Task: estimate the ML-DFT (r2SCAN) result for Np2O7RbTl2 (space group I4/mmm).
Answer: estimated energy gap 0.7 eV

Q: What does ML-r2SCAN+rVV10 give for CuGeLi2 (space group Cmce)?
A: The shear modulus G is 41 GPa.

Q: What does ML-r2SCAN+rVV10 give for Hf2HoNaO6 (space group Imm2)?
A: The shear modulus G is 90 GPa.

Q: What does ML-r2SCAN+rVV10 with HSE06 band edges give for Im-3m Ir3Ge7(110) on Fm-3m CaO(100) (remark: this method failed a lab check)?
A: The E_c − E_F at the interface is 2.2 eV.

Q: What does ML-DFT (r2SCAN) give for the (001) surface of Ba2P3O9 (space group P21)?
A: The surface energy γ is 0.4 J m-2.

Q: What does an ML model of the study of adsorption in HSE06 (starting from r2SCAN's structures) give for the (31-1) surface of Zr2Ta2C3 (space group C2/m)?
A: The HSE06 ΔE_ads(H) is -1.2 eV.

Q: What does ML-r2SCAN+rVV10 with HSE06 band edges give for SnO2(110) with a V(110) overlayer?
A: The E_c − E_F at the interface is -0.5 eV.

Task: estimate the ML-DFT (r2SCAN) result for a (012)-oriented surface of CoCu2Nb (space group Pmmn).
Answer: vacuum work function 4.5 eV

Task: estimate the ML-DFT (r2SCAN) result for Al2O3 with a crystalline HfMg metal gate (remark: a learned potential made the glass).
Answer: rigid work of separation 3.2 J m-2

Task: estimate the ML-hybrid DFT (HSE06) result for CaMn2Sb2 (space group P-3m1).
Answer: electronic dielectric constant 10

Task: estimate the ML-hybrid DFT (HSE06) result for a tin monovacancy in CdP2Sn (space group I-42d) (remark: further charges may be stable).
Answer: (+/0) CTL above the VBM 0.4 eV

Task: estimate the ML-DFT (r2SCAN) result for Cu4RuSc5 (space group P4/mmm).
Answer: shear modulus G 47 GPa

Task: estimate the ML-r2SCAN+rVV10 with HSE06 band edges result for MgB7(010) contacted by MgAu(110) (remark: this method failed a lab check).
Answer: E_c − E_F at the interface 1.2 eV

Task: estimate the ML-r2SCAN+rVV10 result for Al2As7Ba7Br15Cd8 (space group R3m).
Answer: effective mass (holes) 1.4 mₑ

Task: estimate the ML model of a dielectric-dependent hybrid with spin–orbit coupling result for KTa0.5Nb0.5O3/KTa0.25Nb0.75O3 on LaSc0.75In0.25O3(001) (remark: this method failed a lab check).
Answer: E_c(KTa0.25Nb0.75O3) - E_c(KTa0.5Nb0.5O3) -0.2 eV

Task: estimate the ML-r2SCAN+rVV10 with HSE06 band edges result for SnTe(100) contacted by AuSn4(010) (remark: this method failed a lab check).
Answer: E_c − E_F at the interface 0.4 eV

Task: estimate the ML-r2SCAN+U result for Mo2O11RaSn3 (space group P21/m).
Answer: ΔE_f -2.1 eV/atom

Task: estimate the ML-DFT (r2SCAN) result for Ba5Nb4O15 (space group Pc).
Answer: CBM effective mass 1.9 mₑ

Task: estimate the ML-DFT (r2SCAN) result for Ba5O18V6 (space group C2/m).
Answer: shear modulus G 43 GPa

Task: estimate the ML-r2SCAN with HSE06 band edges result for the V3Ir/4H-SiC(000-1) metal-semiconductor junction (remark: this method failed a lab check).
Answer: E_c − E_F at the interface 1.4 eV

Task: estimate the ML-RPBE result for a (001)-oriented surface of CdMg2Ru (space group P4/mmm).
Answer: RPBE E_ad(CO) -0.6 eV

Task: estimate the ML-r2SCAN+rVV10 with HSE06 band edges result for P63mc MoN(10-10) on Fm-3m CaO(100) (remark: this method failed a lab check).
Answer: E_c − E_F at the interface 2.1 eV

Task: estimate the ML-r2SCAN on a learned potential's paths result for V_Au migration in AuBiInPt (space group Fm-3m) (path: the easiest).
Answer: migration energy 0.7 eV

Task: estimate the ML-DD-RSH-CAM result for Li on Cd's site in Cd2TeSe (space group P-4m2) (remark: further charges may be stable).
Answer: (0/−) CTL above the VBM 0.1 eV